Estimates, from a fitted model

Columns: ML-estimated band gap [eV]; ML-estimated static dielectric constant; ML-estimated Debye temperature [K]; ML-estimated melting point [kelvin]; ML-estimated volume per atom [Å³/atom]
Sr2.5Ca2.5B3BrO9 is 5.6 9.8 419 1758 14.1
Li₀.₈Na₁.₂Al₂Si₃O₁₀ is 7.9 8.0 725 1546 10.6
Ga₃AgTe₅ is 1.2 12.0 194 1030 30
CH₃I₃Te is 2.0 6.1 123 417 25
K₂PdCl₃.₉₅F₀.₀₅ is 1.9 5.1 191 742 29
Zr0.75Ti0.25S3 is 1.6 11.4 305 1413 20
Cr₀.₉₈In₀.₀₂F₃ is 4.0 5.7 451 1328 11.9
FeAg(SO4)2 is 2.2 9.1 377 934 12.5